Estimates only: a machine-learned model predicted what each named method would give, and no value below is a calculation or measurement. Some random noise has been added.

The short answer is that the estimated HSE06 binding energy (positive if they attract) (between neutral defects) for a pair made of Be replacing Ge and Pt replacing Ge (Be_Ge–Pt_Ge) in zinc blende Si₀.₅Ge₀.₅ (ordered alloy phase) is 0.2 eV.
Estimated HSE06 puts the binding energy (positive if they attract) (between neutral defects) for hydrogen substituting for germanium adjacent to oxygen substituting for silicon in zinc-blende SiGe (F-43m, ordered mixed crystal) at 2.40 eV.
When Ag(001) on Ti-terminated Ti5Si3(0001) (Mn5Si3 structure) with an amount of P equivalent to 0.25 ML between them (remark: not checked against measurements) is treated with estimated r²SCAN, the relaxed adhesion energy (work per area to split the interface, minimized over which surface keeps the impurity) is about 1.4 J/m².
The estimated HSE06 number for the pairing energy (energy released on pairing) for neutral pair from neutral constituents of the P–Pd complex (P_{O}–Pd_{i}) in monoclinic zirconia (P2_1/c, #14) is about 4.0 eV.
The pair binding energy (positive if bound) for neutral defects for a pair made of Re at a substitutional site and a vanadium interstitial defect in diamond-cubic germanium (Fd-3m), according to estimated HSE06, is 2.2 eV.
At the estimated r2SCAN+rVV10 level, the interfacial work of separation for the Au(111)-on-O-terminated PtCoO2(0001) (delafossite structure) interface carrying 8.3e14 atoms/cm² of B (remark: this method has passed no lab check, and failed one on pairs that react) is 2.42 J/m².
For the complex binding energy for neutral defects (energy released on pairing) of Be_Ge–C_Ge in zinc-blende SiGe (F-43m, compositionally ordered alloy), estimated HSE06 yields -0.4 eV.
The short answer is that the estimated r²SCAN relaxed film-substrate work of separation for the interface between Au(111) and VB(101) (CrB structure) containing S at a coverage of 0.89 ML (remark: not checked against measurements) is about 0.2 J/m².
The estimated HSE06 data give the binding energy of the complex (neutral pair from neutral constituents, positive if bound) for Ni on Ge's site next to interstitial Li in diamond-cubic Ge (Fd-3m) as 1.22 eV.
System: the Ta(110)-on-HfO2(001) (tetragonal zirconia structure) interface carrying O at a coverage of 0.60 ML (remark: not checked against measurements); functional: estimated r²SCAN; relaxed separation energy per unit area: about 1.20 J/m².
